Calculated results with some random noise added

approximate HSE06 run on diamond cubic Si (Fd-3m), As on Si's site next to interstitial C finished: binding energy (positive if they attract) (As_Si(+1) + C_i(0) → As_Si–C_i(+1)) = -0.21 eV
approximate HSE06 run on monoclinic ZrO₂ (P2₁/c, no. 14), N_O–Al_Zr finished: binding energy (positive if they attract) (Al_Zr(-1) + N_O(+4) → Al_Zr–N_O(+3)) = 3.01 eV